According to ML-r²SCAN, BiAg₇Al₂P₂S₁₂ (P1̄) has a Debye temperature θD of 217 K.

At the ML-r2SCAN+rVV10 shifted to the HSE06 gap level, Ga2Te3 (Imm2) shows a 589 nm refractive index of 3.6.

According to ML-r²SCAN, a (110)-oriented MgHoGe surface (I4/mmm) has a direction-averaged surface stress (tensile positive) of 0.7 N/m.

According to ML-r2SCAN with spin–orbit coupling, LaBaLiS₃ (C2/m) has a k-linear spin-splitting coefficient of the valence band of 0.000 eV Å.

At the ML-r²SCAN level, LiTl2ZnInS4 (C222) shows a cohesive energy Ec of 3.2 eV per atom.

According to ML-r2SCAN+rVV10, Ga₆H₇N₂KO₆ (P1̄) has an estimated direct gap Eg^dir of 3.5 eV.

According to ML-r²SCAN, a (102̄)-oriented HfCaO₃ surface (P2₁/c) has an E − E_VBM of occupied surface states of 0.40 eV.

According to ML-r²SCAN, Pb3CuAg2 (C2/c) has an ωp,min of 4.7 eV.